| Crystal | Space group | Theory | Remark | Result |
|---|---|---|---|---|
| BeGaAlTe4 | I-4 | ML-HSE | - | estimated band gap 1.8 eV |
| TmHfGa2 | Amm2, #38 | ML-r²SCAN | - | K0 102 GPa |
| Ti3Sr on amorphous HfO2 | - | ML-r²SCAN | a learned potential made the glass | unrelaxed work of adhesion 2.9 J m⁻² |
| amorphous 85.1GeO2-14.9B2O3 (mol%) | - | ML-r²SCAN | a learned potential made the glass | static k value 5.1 |